# A fitted model's guesses (not calculations)

P2Pd2Zn (space group I4/mmm) by ML-r2SCAN meta-GGA → interband imaginary permittivity ε″ at 1.25 eV 15.8